This document contains no calculations or measurements, only machine-learned estimates of what each named method would give. Some random noise has been added.

System: the thallium(0001)/rutile-structured magnesium fluoride (101) interface after the addition of 3.0e14 Si atoms per square centimetre (remark: this method failed a lab check: a work of adhesion's change between two substrates); functional: ML-r2SCAN+rVV10; relaxed separation work (lower of the values for leaving the impurity on the film or on the substrate): 0.4 J m⁻².
Modelling rhodium(001) on rutile-structured iridium oxide (100) with O at 0.92 monolayer coverage between them (remark: not checked against measurements) with ML-r2SCAN, one finds that the relaxed work of separation (impurity left on the energetically preferred surface) is about 1.3 J m⁻².
We consider tungsten(110) on molybdenum disilicide-structured tungsten disilicide (110) with O at an areal density of 14.1 nm^-2 trapped beneath the film (remark: not checked against measurements), for which the ML-r2SCAN separation energy per unit area (after relaxation, impurity kept on the side that minimizes the energy) is 1.6 J m⁻².
Density functional theory with ML-r2SCAN+rVV10 puts the relaxed separation work for an overlayer of indium(101) on zirconia(001) (baddeleyite type) with 3.7e14 atoms/cm² of F at the buried interface (remark: this method failed a lab check: a work of adhesion's change between two substrates) at 1.4 J m⁻².
Within ML-r2SCAN+rVV10, the relaxed work of adhesion for thallium(0001) on V-terminated aluminium diboride-structured vanadium diboride (0001) with Mn at 4.3 atoms per nm² where the two meet (remark: this method has passed no lab check, and failed one on pairs that react) comes to 2.59 J m⁻².
Estimated relaxed adhesion energy (work per area to split the interface, minimized over which surface keeps the impurity) for molybdenum(110) on Ti-terminated aluminium diboride-structured titanium diboride (0001) with F impurities at 3.2e14 cm⁻² trapped beneath the film (remark: this method has passed no lab check, and failed one on pairs that react) (ML-r2SCAN+rVV10): about 3.61 J m⁻².
Going by ML-r2SCAN+rVV10, the relaxed separation work (lower of the values for leaving the impurity on the film or on the substrate) for ruthenium diboride-structured osmium diboride (210) coated with tin(100), with 2.5 atoms/nm² of Cl at the boundary (remark: this method has passed no lab check, and failed one on pairs that react) should be 1.2 J m⁻².
The ML-r2SCAN value of the interfacial work of separation for the lead(001)/anti-rutile-structured dititanium nitride (111) interface with 1/2 ML of Mn (remark: not checked against measurements) is 1.8 J m⁻².
The ML-r2SCAN prediction for the relaxed adhesion energy (work per area to split the interface, minimized over which surface keeps the impurity) of the calcium(001)/gallium oxide (100) (β-gallia type) stack with 8.0 Ti atoms per square nanometre between the layers (remark: not checked against measurements) is 1.7 J m⁻².
Our ML-r2SCAN estimate of the relaxed separation work (lower of the values for leaving the impurity on the film or on the substrate) for the potassium(110)-on-Co2Si-structured dinickel silicide (100) interface carrying N impurities at 2.3e14 cm⁻² (remark: not checked against measurements) is 1.13 J m⁻².
Modelling the thallium(0001)-on-sinoite-structured disilicon dinitride oxide (110) interface carrying 3.0e14 atoms/cm² of F (remark: this method failed its lab check) with ML-r2SCAN+rVV10, one finds that the film-substrate work of separation (including relaxation, with the impurity remaining on the surface where it is more stable) is 1.5 J m⁻².
The ML-r2SCAN data give the work of separation for nickel monoaluminide (110)/hafnium oxide (111) (baddeleyite type) with a sheet density of 1.4e15 C atoms per cm² between film and substrate (remark: not checked against measurements) as 0.1 J m⁻².
For reference, the ML-r2SCAN work of separation after relaxation for molybdenum(110) on Fe2P-structured palladium silicide (10-11) with 3/4 ML of H where the two meet (remark: not checked against measurements) is 1.7 J m⁻².
The ML-r2SCAN+rVV10 relaxed work of separation (impurity left on the energetically preferred surface) for the indium(101)/orthorhombic perovskite-structured yttrium orthoaluminate (100) junction incorporating Al at a dose of 9.6e14 cm^-2 (remark: this method failed a lab check: a work of adhesion's change between two substrates) is about 1.1 J m⁻².
In the case of the copper(001)/FeSi-structured cobalt monosilicide (110) boundary decorated with 12.9 Mg atoms per square nanometre (remark: not checked against measurements), the relaxed work of separation (impurity left on the energetically preferred surface) from ML-r2SCAN is about 2.39 J m⁻².
The ML-r2SCAN+rVV10 data give the relaxed adhesion energy (work per area to split the interface, minimized over which surface keeps the impurity) for fluorite-structured calcium fluoride (111) coated with cobalt(0001), with C at a dose of 1.3e15 cm^-2 at the boundary (remark: this method failed a lab check: a work of adhesion's change between two substrates) as about 0.4 J m⁻².
